Surrogate-model predictions

Calculations on a cubic GaAs (100)/SiO₂ (001) [P4₁2₁2] junction with estimated r²SCAN+rVV10 yield a work of separation per unit area of 1.43 J/m2.